Approximate values from a learned model (not calculations)

Ga(010) on MoC(10−11) (tungsten carbide structure) / ML-r²SCAN+rVV10 (remark: this method failed a lab check) / reversible work per unit area to separate the interface into two free surfaces 2.77 J m-2
CsBaPaO₄ (I4mm, no. 107), (112) surface plane / ML-DFT-r2SCAN / ionization energy 3.97 eV
ordered K₂Al₆Te₅.₅S₁.₅ (P1̄, no. 2) / ML-r²SCAN+rVV10 / isotopically pure average lattice thermal conductivity at room temperature (r2SCAN, BTE) 0.85 W m⁻¹ K⁻¹
Gd₄Zn₆Cd₃Te₇Se₈ (P3̄, no. 147), (101̄0) surface plane / ML-RPBE / DFT-RPBE CH₃ adsorption energy 1.18 eV
junction between β-(AlₓGa₁₋ₓ)₂O₃ (x = 0.625) and β-(AlₓIn₁₋ₓ)₂O₃ (x = 0.75), pseudomorphic on β-Al₁.₂₅Ga₀.₇₅O₃(2̄01) / an ML model of a dielectric-dependent hybrid + spin-orbit coupling (remark: this method failed a lab check) / band offset CBM(β-Al₁.₅In₀.₅O₃) − CBM(β-Al₁.₂₅Ga₀.₇₅O₃) -0.22 eV
LaN2 (I4/mmm) / ML-r²SCAN, quasi-harmonic to first order / mean linear thermal expansion coefficient at room temperature from r2SCAN 13.5 10⁻⁶/K
BeCd₅TeS₅ (I4̄, no. 82), (110) surface plane, from the bulk band edges / ML-DFT-HSE06 / ionization energy 6.37 eV
YGa₂/ZnSe(001) / ML-r²SCAN with HSE06 band edges (remark: this method failed a lab check) / φ_Bn 0.73 eV
L12 NbIr₃(110)/cubic Mg₃NF₃(100) interface / ML-r²SCAN+rVV10 with HSE06 band edges (remark: this method failed a lab check) / φ_Bn 2.42 eV
Si₀.₆₄Ca₀.₃₆O₁.₆₄ glass / ML-r²SCAN+rVV10 (remark: a learned potential made the glass) / mass per unit volume 2.65 g/cc
V₃NbO₁₀ (P4/n, no. 85), (112) surface plane / ML-r²SCAN+rVV10 / ionization energy 8.13 eV
HgCu₂Al₂ (Immm, no. 71) / ML-r²SCAN+rVV10 / rigidity modulus 37.7 GPa